# Neural-network predictions for materials that may not exist (not simulated directly)

When amorphous As61Se39 is calculated with an ML model of a learned potential, the ρ is 4.33 g/cm³.
When Ge9 Hf2 O24 Pb1 (P-31m) (temperature: 300) is calculated with ML-r2SCAN meta-GGA, the isotopically pure average lattice thermal conductivity at room temperature (r2SCAN, BTE) is 14.3 W m⁻¹ K⁻¹.